Machine-learning estimates, not calculations

When the nearest-neighbour configuration of As on the O sublattice and the F_O substitutional defect in α-Al2O3 is calculated with ML-predicted HSE06, the binding energy (attraction positive) for As_O(+1) + F_O(+1) → As_O–F_O(+2) is 0.02 eV.
When Se on O's site next to interstitial O in monoclinic HfO2 [P21/c] is calculated with surrogate HSE06 (remark: shallow levels aren't counted), the position of the +6/+4 level above the VBM is 0.26 eV.